Q: What does ML-r2SCAN+rVV10 with HSE06 band edges give for monolayer HfSe2 on Ta(110) (remark: this method failed a lab check)?
A: The Φ_Bn is 0.30 eV.

Task: estimate the ML-r2SCAN+rVV10 with HSE06 band edges result for monolayer TiS3 on In(101) (remark: this method failed a lab check).
Answer: Φ_Bn 0.18 eV